Values estimated by a neural network (not calculations)

Pd10Ge3As3 [P-62m]; ML-r²SCAN; bulk over shear modulus 5.08
Ca32V3Cu9Rh8 [Cmmm]; ML-r²SCAN; lowest plasmon 9.4 eV